These calculated values have been blurred a little, so none is exact

alpha-quartz silica, (C_{O}–Ga_{Si}) defect complex by approximate HSE06 (remark: C_O–Ga_Si(-3) may not be converged; C_O–Ga_Si can rearrange into a lower defect) -> pairing energy (positive if bound) for C_{O}^2- + Ga_{Si}^- -> (C_{O}-Ga_{Si})^3- -1.26 eV